Approximate values: calculated results with some random noise added.

Going by approximate r2SCAN, the E_seg,min for vanadium-doped Cu at 450 K should be -0.6 eV.
The pair binding energy (energy cost of separating the pair) for neutral defects for In-site Hf complexed with a vacancy on the O sublattice (Hf_In–V_O) in InGaZnO4 (P2/m, an ordered alloy), according to approximate HSE06, is -0.17 eV.
The approximate r2SCAN result for the E_seg (from bulk Si) of Li_i at the Si/Si0.75Ge0.25(001) heterointerface (0.83×10¹⁴ per cm²) (remark: the alloy is an ordered stand-in) is 0.0 eV.
Applied to Ga-site Li complexed with N-site S (Li_Ga–S_N) in GaN, approximate HSE06 gives the pair binding energy (energy cost of separating the pair) for neutral defects as about 4.33 eV.
Approximate HSE06 predicts the energy at the top of the highest solute-atom jump for S migration by the vacancy mechanism in HfO2 (Pca21, polar orthorhombic, on O's site, paired with a vacancy of O, charge +2) to be 0.4 eV.
Checked the approximate HSE06 metastable charge-state transition level (4+/3+) under the CBM for O-site Cl complexed with an interstitial H atom (Cl_O–H_i) in monoclinic ZrO2 (P2_1/c) and got 4.32 eV.
In this work, the pair binding energy (energy cost of separating the pair) for Fermi energy at the valence band edge for Zn on Al's site next to Zr on Al's site in α-Al2O3 (R-3c) at the approximate HSE06 level is about -0.8 eV.
In approximate HSE06 with spin–orbit coupling, the conduction band lineup (second layer measured from the first layer) associated with the junction between In0.75Ga0.25As0.9375Sb0.0625 and Al0.9375Ga0.0625As0.3125Sb0.6875, coherently strained to (001)-oriented InAs is 1.63 eV.
Method: approximate r2SCAN; property: metastable charge-state transition level (4+/3+) referenced to the VBM; structure: a vacancy on the O sublattice complexed with a vacancy on the O sublattice (V_O–V_O) in rutile GeO2 (P4_2/mnm) (remark: v_O–v_O(+4) may not be converged); value: about 0.9 eV.
Approximate HSE06 with spin–orbit coupling puts the conduction band lineup (second layer measured from the first layer) for the junction between In0.1875Al0.8125P and GaAs, coherently strained to (001)-oriented GaAs at about 0.29 eV.
The approximate r2SCAN+rVV10 with HSE06 band edges value of the hole barrier height for the CoSn(10-10) [P6/mmm]/AgGaSe2(110) [I-42d] interface (remark: this method failed a lab check: a barrier's change between two metals on one substrate) is 0.8 eV.
Checked the approximate r2SCAN shift in the band lineup of Ge with respect to Si for substitutional Sn on Ge or Si sites at the Ge/Si(001) interface (0.84×10¹⁴ per cm²) and got -0.01 eV.
The approximate r2SCAN result for the pair binding energy (energy cost of separating the pair) for Ge_C^0 + N_C^+ → (Ge_C-N_C)^+ of substitutional Ge complexed with substitutional N (Ge_C–N_C) in cubic diamond (C) is about 1.46 eV.
